Surrogate-model predictions

Compound & Symmetry & Case & Method & Remark & Result \\
\hline
beta-gallium sesquioxide & - & P_Ga-Li_Ga pair & surrogate HSE06 hybrid DFT & shallow levels aren't counted & trap level E_t − E_v (2+/+) 0.8 eV \\
α-quartz silicon(IV) oxide & #154 & Crᵢ-Y_Si pair & estimated HSE06 hybrid DFT & shallow levels aren't counted & trap level E_t − E_v (0/-) 5.85 eV \\
HfO2 & Pca21 & Te on O's site next to Zr on Hf's site & surrogate HSE06 hybrid DFT & - & binding energy E_b (Fermi level at the host's own trapped hole's level, isolated defects minus complex) -0.11 eV \\
zincblende boron nitride & - & Ta_B-Si_B pair & surrogate HSE06 hybrid DFT & - & binding energy E_b (Fermi level in the middle of the gap, isolated defects minus complex) -0.92 eV \\
aluminium nitride & - & Mn_Al-C_N pair & estimated HSE06 hybrid DFT & - & binding energy E_b ((C_N-Mn_Al)⁰ formed from C_N⁰ + Mn_Al⁰, isolated defects minus complex) 1.32 eV \\
zinc monoselenide & - & Ga_Zn-C_Zn pair & ML-estimated HSE06 hybrid DFT & - & binding energy E_b ((C_Zn-Ga_Zn)³⁺ formed from C_Zn²⁺ + Ga_Zn⁺, isolated defects minus complex) -0.4 eV \\
corundum (aluminum(III) oxide) & - & Mo_Al-Ge_Al pair & ML-HSE06 hybrid DFT & - & binding energy E_b ((Ge_Al-Mo_Al)²⁺ formed from Ge_Al⁺ + Mo_Al⁺, isolated defects minus complex) -0.35 eV \\
fluorite-type calcium difluoride & - & migration of the Zr_Ca–V_Ca pair, charge state 0 & ML-r2SCAN meta-GGA & - & migration barrier 2.85 eV \\
zinc monoxide & - & Y_Zn-As_O pair & surrogate HSE06 hybrid DFT & shallow levels aren't counted & trap level E_t − E_v (2+/+) 0.51 eV \\
diamond cubic Si & Fd-3m & interstitial vanadium (V, which isn't a vacancy) next to interstitial vanadium (V, which isn't a vacancy) & estimated HSE06 hybrid DFT & shallow levels aren't counted & trap level E_t − E_v (+/0) 0.73 eV \\
4H-carborundum & - & migration of the In_Si–V_Si pair, charge state +1 & surrogate HSE06 hybrid DFT & - & migration barrier 6.82 eV \\
hafnium zirconate & #7 & Ta_Hf-B_Hf pair, ordered arrangement of the alloy atoms & ML-HSE06 hybrid DFT & - & binding energy E_b ((B_Hf-Ta_Hf)³⁺ formed from B_Hf²⁺ + Ta_Hf⁺, isolated defects minus complex) 0.14 eV \\
gallium mononitride & - & V_N-Y_Ga pair & ML-predicted HSE06 hybrid DFT & - & binding energy E_b (neutral defects, isolated defects minus complex) 0.85 eV \\
WSe2 & P63/mmc & Ga migration by the interstitial mechanism, bulk 2H, charge +1 & ML-r2SCAN meta-GGA & - & migration barrier 1.32 eV \\
orthorhombic yttrium(III) fluoride & - & Geᵢ migration, charge state 0 & ML-r2SCAN meta-GGA & - & migration barrier 0.75 eV \\
bixbyite diindium trioxide & - & Coᵢ-Fe_In pair & surrogate HSE06 hybrid DFT & - & binding energy E_b (Fermi level in the middle of the gap, isolated defects minus complex) 0.49 eV \\